Predictions of a model fitted to DFT for materials that may not exist:

ML-r2SCAN on a learned potential's paths run on SrMoO4 (I41/a), Sr migration by the vacancy mechanism, charge: 2, path: the easiest finished: migration barrier = 1.91 eV
ML-r2SCAN+rVV10 on a learned potential's paths run on MgV₂F₁₂ (No. 2), interstitial Mg diffusion, ion charge: 2, path: the easiest finished: migration barrier = 1.19 eV
ML-HSE06 on a learned potential's paths run on AlGaN₂ (No. 115), migration of the Al vacancy, ion charge: 3, path: the easiest finished: migration barrier = 2.60 eV
ML-r2SCAN on a learned potential's paths run on Mg(NO₃)₃ (No. 9), migration of the O vacancy, ion charge: -2, path: the easiest finished: migration barrier = 0.64 eV
ML-r2SCAN on a learned potential's paths run on Ca₂Pb₃O₈ (No. 12), migration of the O vacancy, ion charge: -2, path: the easiest finished: migration barrier = 0.89 eV
ML-r2SCAN+rVV10 on a learned potential's paths run on CdBeTe₂ (No. 194), interstitial Te diffusion, path: the easiest finished: migration barrier = 0.22 eV
ML-r2SCAN+rVV10 on a learned potential's paths run on FePtSb6 (C2/m), Sb migration by the vacancy mechanism, path: the easiest finished: migration barrier = 1.19 eV
ML-r2SCAN on a learned potential's paths run on Cd₅SeS₄ (No. 160), migration of the Cd vacancy, ion charge: 1, path: the easiest finished: migration barrier = 0.86 eV
ML-HSE06 on a learned potential's paths run on Ba₂GeO₄ (No. 71), interstitial Ba diffusion, ion charge: 2, path: the easiest finished: migration barrier = 0.49 eV
ML-HSE06 on a learned potential's paths run on Li₁₀ZnP₄ (No. 215), interstitial P diffusion, path: the easiest finished: migration barrier = 0.78 eV
ML-r2SCAN on a learned potential's paths run on La₂NiSc₁₀ (No. 139), migration of the Sc vacancy, path: the easiest finished: migration barrier = 0.58 eV
ML-r2SCAN on a learned potential's paths run on CoPdP (No. 62), interstitial Pd diffusion, path: the easiest finished: migration barrier = 0.60 eV
ML-r2SCAN+rVV10 on a learned potential's paths run on Sc₂SnN (No. 194), migration of the Sc vacancy, path: the easiest finished: migration barrier = 2.32 eV
ML-r2SCAN on a learned potential's paths run on BaO (No. 225), migration of the O vacancy, ion charge: -2, path: the easiest finished: migration barrier = 0.83 eV
ML-r2SCAN+rVV10 on a learned potential's paths run on PtVS4 (P1), Pt migration by the interstitial mechanism, charge: 3, path: the easiest finished: migration barrier = 0.83 eV
ML-r2SCAN+rVV10 on a learned potential's paths run on RbCuUS3 (Cmcm), S migration by the interstitial mechanism, path: the easiest finished: migration barrier = 0.56 eV
ML-r2SCAN on a learned potential's paths run on Nb₃VC₄ (No. 65), migration of the C vacancy, path: the easiest finished: migration barrier = 2.87 eV
ML-r2SCAN on a learned potential's paths run on Ru₃IrO₈ (No. 71), migration of the O vacancy, path: the easiest finished: migration barrier = 2.23 eV
ML-r2SCAN on a learned potential's paths run on Cs2NbF6 (P-3m1), F migration by the interstitial mechanism, charge: -1, path: the easiest finished: migration barrier = 0.36 eV
ML-r2SCAN on a learned potential's paths run on TiMo7 (Im-3m), Mo migration by the vacancy mechanism, path: the easiest finished: migration barrier = 1.61 eV
ML-r2SCAN on a learned potential's paths run on Ca₈Sn₂Te₉ (No. 166), migration of the Ca vacancy, ion charge: 1, path: the easiest finished: migration barrier = 1.23 eV
ML-r2SCAN on a learned potential's paths run on Cu₅Ge₇Mo₇Pd₂ (No. 225), migration of the Ge vacancy, path: the easiest finished: migration barrier = 0.99 eV
ML-r2SCAN+rVV10 on a learned potential's paths run on La₆TiP₂Se₆ (No. 15), migration of the Se vacancy, path: the easiest finished: migration barrier = 1.86 eV
ML-r2SCAN on a learned potential's paths run on InP (No. 216), migration of the In vacancy, ion charge: 3, path: the easiest finished: migration barrier = 1.61 eV
ML-r2SCAN on a learned potential's paths run on NdGeB₂₁O₅ (No. 166), migration of the Nd vacancy, ion charge: 3, path: the easiest finished: migration barrier = 3.71 eV
ML-HSE06 on a learned potential's paths run on AlNbO₄ (No. 60), migration of the O vacancy, ion charge: -2, path: the easiest finished: migration barrier = 1.15 eV
ML-HSE06 on a learned potential's paths run on AcMgAgP₂ (No. 156), interstitial Ag diffusion, ion charge: 3, path: the easiest finished: migration barrier = 0.42 eV
ML-HSE06 on a learned potential's paths run on Hf7ZrO16 (I-4m2), O migration by the vacancy mechanism, charge: -2, path: the easiest finished: migration barrier = 0.31 eV
ML-HSE06 on a learned potential's paths run on SrBiBSe₄ (No. 12), migration of the Sr vacancy, ion charge: 2, path: the easiest finished: migration barrier = 0.84 eV
ML-r2SCAN on a learned potential's paths run on Ba₅Ge₈O₂₁ (No. 15), migration of the Ba vacancy, ion charge: 2, path: the easiest finished: migration barrier = 1.24 eV
ML-HSE06 on a learned potential's paths run on SrCaAl₄O₈ (No. 44), interstitial Ca diffusion, ion charge: 2, path: the easiest finished: migration barrier = 1.04 eV
ML-r2SCAN on a learned potential's paths run on TaAg (No. 63), migration of the Ag vacancy, path: the easiest finished: migration barrier = 0.37 eV